Estimates, from a fitted model

For each compound: ML-estimated thermal expansion coefficient [10⁻⁶ K⁻¹]; ML-estimated formation enthalpy [eV/atom]
As8Y2.025La6.075: 11.1 -1.66
Lu4Ge6Pd5: 13.1 -0.89
Ir2S9Pd3: 6.2 -0.39
tetragonal BaGeN2 (I4/mcm, no. 140): 9.3 -0.74
P2SB: 9.8 -0.39
Pt0.873Pd0.097S2: 9.3 -0.35
Cd2Os2Te7: 10.3 -0.21
In0.95Sn0.05: 27.5 -0.03
Ta2Zn3C4: 8.0 -0.15
MgAg0.665Te0.285Au: 19.5 -0.40
Sr7Fe6Al2O19: 10.0 -2.63
LaAs2Pd1.5I0.5: 16.9 -1.00
HfF2: 10.9 -3.06
hexagonal Ru0.92Ge0.08 (P6_3/mmc, no. 194): 7.5 -0.03
Ru0.96Ti0.04S1.95: 7.4 -0.71
CaMoS4: 15.2 -1.06